Neural-network predictions for materials that may not exist (not calculations).

Q: What does ML-r2SCAN give for the amorphous SiO2/HfO2 interface modified by an oxide layer of 75 at.% Sn and 25 at.% B on a cation basis (remark: a learned potential made the glass; this method failed a lab check; the HfO2 is largely crystalline)?
A: The threshold voltage shift ΔVth is -0.041 V.

Q: What does ML-r2SCAN give for amorphous SiO2/HfO2 with an oxide layer of 75% Pb and 25% Eu (remark: a learned potential made the glass; this method failed a lab check; the HfO2 is largely crystalline)?
A: The threshold voltage shift ΔVth is -0.800 V.

Task: estimate the ML-r2SCAN result for the amorphous SiO2/HfO2 interface modified by an oxide layer of 50 at.% Ba and 50 at.% Hg on a cation basis (remark: a learned potential made the glass; this method failed a lab check; the HfO2 is largely crystalline).
Answer: threshold voltage shift ΔVth -1.173 V

Q: What does ML-r2SCAN give for amorphous SiO2/HfO2 with an oxide layer of 75% Tb and 25% P (remark: a learned potential made the glass; this method failed a lab check; the HfO2 is largely crystalline)?
A: The threshold voltage shift ΔVth is -0.359 V.

Q: What does ML-r2SCAN give for the amorphous SiO2/HfO2 interface modified by an oxide layer of 75 at.% Ac and 25 at.% Eu on a cation basis (remark: a learned potential made the glass; this method failed a lab check; the HfO2 is largely crystalline)?
A: The threshold voltage shift ΔVth is -0.587 V.

Task: estimate the ML-r2SCAN result for the amorphous SiO2/HfO2 interface modified by an oxide layer of 50 at.% C and 50 at.% La on a cation basis (remark: a learned potential made the glass; this method failed a lab check; the HfO2 is largely crystalline).
Answer: threshold voltage shift ΔVth -0.609 V

Task: estimate the ML-r2SCAN result for the amorphous SiO2/HfO2 interface modified by an oxide layer of 50 at.% Al and 50 at.% V on a cation basis (remark: a learned potential made the glass; this method failed a lab check; the HfO2 is largely crystalline).
Answer: threshold voltage shift ΔVth 0.029 V

Task: estimate the ML-r2SCAN result for the amorphous SiO2/HfO2 interface modified by an oxide layer of 75 at.% Zr and 25 at.% Ac on a cation basis (remark: a learned potential made the glass; this method failed a lab check; the HfO2 is largely crystalline).
Answer: threshold voltage shift ΔVth -0.268 V